Machine-learning estimates, not calculations

Fm-3m Rh(100) on Fm-3m BaTe(100)
functional: surrogate r2SCAN+rVV10
remark: this method failed a lab check: work of separation
ideal work of separation (W_sep): 1.72 J/m²

TiAl(101) on BeO(10−10) (wurtzite structure)
functional: surrogate r2SCAN+rVV10
remark: this method failed a lab check: a work of adhesion's change between two substrates
separation work: 0.72 J/m²

V2AlC(0001) on top of PdGa(100)
functional: surrogate r2SCAN+rVV10
ideal work of separation (W_sep): 3.8 J/m²

MoP(10-10) on top of Bi(0001)
functional: surrogate r2SCAN+rVV10
ideal work of separation (W_sep): 0.79 J/m²

KSnAs(10-10) on top of BiOI(001)
functional: surrogate r2SCAN+rVV10
ideal work of separation (W_sep): 0.39 J/m²

P213 PtAl(110) on Fm-3m NbC(100)
functional: surrogate r2SCAN+rVV10
ideal work of separation (W_sep): 2.08 J/m²

WB(001) on top of Th(111)
functional: surrogate r2SCAN+rVV10
ideal work of separation (W_sep): 3.7 J/m²

Pd(001) on YSi(111) (CrB structure)
functional: surrogate r2SCAN+rVV10
remark: this method has passed no lab check, and failed one on pairs that react
separation work: 3.93 J/m²

Pnma BaI2(001) on P4mm BaTiO3(210)
functional: surrogate r2SCAN+rVV10
ideal work of separation (W_sep): 0.99 J/m²

Ti3AlC(111) on top of Ta2AlC(0001)
functional: surrogate r2SCAN+rVV10
ideal work of separation (W_sep): 5.97 J/m²

CrI3(0001) on top of rhombohedral InSe(0001)
functional: surrogate r2SCAN+rVV10
ideal work of separation (W_sep): 0.25 J/m²

V8N(110) on top of fcc Co(100)
functional: surrogate r2SCAN+rVV10
ideal work of separation (W_sep): 4.71 J/m²